According to ML-HSE06, monoclinic TlAsSe2S2 [C2] has a predicted E_gap of 1.83 eV. At the ML-HSE06 level, TlCuAsO4 [C2/c] shows a predicted E_gap of 3.41 eV. According to ML-HSE06, rhombohedral MnNaHTe [R-3] has a predicted E_gap of 2.87 eV. According to ML-HSE06, tetragonal Ni2Pt4Si23 [P4_2/mmc] has a predicted E_gap of 0.00 eV. At the ML-HSE06 level, cubic Ta3Mg4Ba2Te6Se6 [F-43m] shows a predicted E_gap of 0.81 eV. At the ML-HSE06 level, orthorhombic GeNb4Te8 [Imm2] shows a predicted E_gap of 0.00 eV. At the ML-HSE06 level, Zr2TaGe2O10 [P-3] shows a predicted E_gap of 2.17 eV. At the ML-HSE06 level, orthorhombic Sn2Lu2BaSe [Pmmn] shows a predicted E_gap of 0.00 eV. According to ML-HSE06, In2TeS [I41/amd] has a predicted E_gap of 0.00 eV. According to ML-HSE06, Ca11PdTa8O32 [P2] has a predicted E_gap of 3.29 eV. At the ML-HSE06 level, monoclinic Si3B4 [P2/m] shows a predicted E_gap of 0.14 eV. At the ML-HSE06 level, cubic Li3CsGe4 [P-43m] shows a predicted E_gap of 1.65 eV. At the ML-HSE06 level, triclinic Al12Gd12O35 [P1] shows a predicted E_gap of 2.96 eV. At the ML-HSE06 level, monoclinic CuNb2O6 (copper niobate) [P2_1/c] shows a predicted E_gap of 3.54 eV. According to ML-HSE06, monoclinic Sr3Si4B6As2O23 [P2_1] has a predicted E_gap of 6.24 eV. At the ML-HSE06 level, orthorhombic LaCsF4 [Pnma] shows a predicted E_gap of 8.92 eV.